Estimates, from a fitted model

% Ba2Sb2Se3O2: ML-estimated refractive index = 3.6